Surrogate-model predictions

Compound; Space group; Case; Method; Remark; Result
cubic GaAs; -; As_Ga-Cl_i complex; ML-predicted HSE06; -; complex binding energy with E_F at the valence band's top -0.14 eV
β-Ga2O3; C2/m; As-on-Ga substitution in the first coordination shell of In on the Ga sublattice; ML-estimated HSE06; shallow levels aren't counted; transition level below conduction band (+2/0) 1.29 eV
SiC; F-43m; In migration by the vacancy mechanism, 3C, on C's site, paired with a vacancy of C, charge +1; estimated r2SCAN; -; migration barrier 6.93 eV
wurtzite GaN; -; N interstitial next to the Be_i defect; ML-HSE06; -; binding energy with the Fermi level at mid-gap 1.26 eV
θ-Al2O3; -; W-on-Al substitution next to an extra K atom between lattice sites; ML-predicted HSE06; shallow levels aren't counted; energy of the +2/+1 transition above the valence band top 3.84 eV
orthorhombic Si2N2O; -; germanium substituting for silicon next to a V_Si vacancy; estimated HSE06; shallow levels aren't counted; ε(-3/-4) above the valence band maximum 4.4 eV
InGaZnO4; P2/m; fluorine replacing an oxygen atom beside a beryllium atom occupying an indium site, an ordered alloy; ML-HSE06; -; complex binding energy with E_F at mid-gap 0.85 eV
cuprite Cu2O; -; interstitial nickel beside iron substituting for copper; ML-estimated HSE06; -; energy released by the reaction Fe_Cu(0) + Ni_i(0) → Fe_Cu–Ni_i(0) 0.32 eV
HfZrO4; Pc; interstitial Cr diffusion, ordered ferroelectric, charge +1; ML-predicted r2SCAN; -; migration barrier 2.16 eV
MgO; -; interstitially diffusing Cu in the +2 charge state, rock-salt; estimated HSE06; -; migration energy 0.52 eV
zinc-blende GaP; -; Ag_int [+2]; surrogate r2SCAN; -; migration barrier 0.55 eV
monoclinic HfO2; -; Mg_Hf-Be_i complex; ML-HSE06; -; defect-pair binding energy for Mg_Hf(0) + Be_i(+2) → Mg_Hf–Be_i(+2) 0.6 eV